Surrogate-model predictions for real and hypothetical materials:

When V_Mg⁰ in MgSO4·4H2O (P1, triclinic) (Mg-rich) is calculated with ML-r2SCAN, the E_f is 9.57 eV.
When AgGeN (C2/m, monoclinic) is calculated with ML-r2SCAN, the E_f is 0.19 eV atom⁻¹.
When Ba0.5Ca0.5TiO3/K0.5Na0.5TaO3 on SrTiO3(001) is calculated with an ML model of a dielectric-dependent hybrid+SOC (remark: this method failed a lab check), the ΔE_v (first layer relative to the second layer) is 0.46 eV.
We ran ML-r2SCAN on Sr8Zn5 (Amm2) and found that its free-carrier plasma frequency is 2.22 eV.
When the (001) surface of YAgSc2 (P4/nmm) is calculated with an ML model of the study of adsorption in HSE06+D4 (starting from r2SCAN+rVV10's structures), the ΔE_H* (HSE06+D4) is -0.96 eV.
When the (021) surface of Cu3Fe2O6 (Cmmm, orthorhombic) is calculated with ML-r2SCAN+U+rVV10, the valence band maximum below the vacuum level is 5.73 eV.
We ran ML-HSE06 on Al on S's site in CuAlS2 (I-42d) (remark: further charges may be stable) and found that its transition level ε(+/0) measured from the VBM is 1.44 eV.
When PbSnO3 (P21) is calculated with ML-HSEsol, the estimated band-gap energy is 3.21 eV.
We ran ML-HSE06 on Al_Zn in ordered Cd0.25Zn0.75Te (P-43m, cubic) (remark: further charges may be stable) and found that its transition level ε(+/0) measured from the VBM is 2.04 eV.
We ran ML-r2SCAN+rVV10 on CuIn2KSe4 (Cmcm, orthorhombic) and found that its free-carrier plasma frequency is 0.65 eV.
We ran ML-PBEsol on B6Ba4Cd2Cl3NaO18Ti2 (P4_2nm, tetragonal) and found that its incompressibility is 64 GPa.
We ran ML-r2SCAN+rVV10 on the (11-22) surface of Cu3GaRh16Ti4Zn8 (P6/mmm, hexagonal) and found that its E_surf is 2.34 J/m2.
We ran ML-r2SCAN+rVV10 on glassy Si-Mg-O-N (cation ratio Si:Mg = 79:21, N/(N+O) = 0.75) (remark: a learned potential made the glass) and found that its tensile modulus is 196 GPa.
When the Ni(110)/monolayer HfSe2 junction is calculated with ML-r2SCAN+rVV10, the unrelaxed interfacial cleavage energy is 1.41 J/m2.
We ran ML-r2SCAN+rVV10 on F-43m ErAuSn(110) on F-43m ScAuSn(110) (remark: this method failed a lab check) and found that its work per unit area to separate the interface into two free surfaces is 3.03 J/m2.
When the (010) surface of Au10Cu5La9Y6 (Cmmm, orthorhombic) is calculated with ML-r2SCAN, the work function Φ is 2.96 eV.
When amorphous Sb14Te7Si9Se70 is calculated with an ML model of a learned potential, the mass density is 4.42 g/cm3.
When amorphous W67Si22Nb11 oxide is calculated with ML-r2SCAN (remark: a learned potential made the glass), the static relative permittivity is 9.4.
When Y3Nb on an amorphous SiO2 substrate is calculated with ML-r2SCAN (remark: a learned potential made the glass), the work of separation with slabs frozen at the interface geometry is 3.46 J/m2.
When the MgCl2 homobilayer is calculated with ML-r2SCAN+rVV10 (remark: this method failed a lab check), the energy per unit area required to separate the layers is 0.168 J/m2.
When the (13-1) surface of Ti3CPN (P1) is calculated with an ML model of the study of adsorption in HSE06 (starting from r2SCAN's structures), the energy of oxygen adsorption with the Heyd–Scuseria–Ernzerhof (HSE06) functional is -0.79 eV.
When Be4Li10O17Si4 (P-43m, cubic) is calculated with ML-r2SCAN, the hole effective mass is 6.6 m0.
We ran ML-HSE06 on Mn15O32W (Fmmm, orthorhombic) and found that its estimated band-gap energy is 0.15 eV.
We ran ML-r2SCAN on Ca2Cu4GaGe3 (P-4m2, tetragonal) and found that its shear modulus G is 41.0 GPa.
We ran ML-r2SCAN+rVV10 on BiCs5O3W (Cmc2_1, orthorhombic) and found that its shear modulus G is 5.4 GPa.
When BiPdSbO6 (P312) is calculated with ML-r2SCAN, the electronic part of the relative permittivity (ε_el) is 6.85.
We ran ML-HSE06+SOC on ZnTe/Hg0.1875Cd0.8125S on GaAs(110) (remark: this method failed a lab check) and found that its ΔE_c (second layer relative to the first layer) is -1.18 eV.
We ran ML-HSE06 on O5Si2Sn (I4_1/amd, tetragonal) and found that its estimated band-gap energy is 4.18 eV.
We ran ML-r2SCAN+rVV10 with HSE06 band edges on Cs2S(101) [Pnma] on a Si(111) [Fd-3m] substrate and found that its ΔE_v (film relative to the substrate) is -0.98 eV.
When LaOBr(001) [P4/nmm] on a KLaS2(0001) [R-3m] substrate is calculated with ML-r2SCAN+rVV10 with HSE06 band edges, the ΔE_v (film relative to the substrate) is -4.16 eV.
We ran ML-r2SCAN on BCuGaLiS4 (Pc, monoclinic) and found that its ε_elec from r2SCAN is 5.96.
We ran an ML model of the study of a defect (r2SCAN+rVV10, against HSE06's band edges) on H_i in zirconium(IV) carbonate (Fdd2, orthorhombic) (remark: further charges may be stable) and found that its mid-gap defect formation energy in the most favourable chemical-potential limit is 0.74 eV.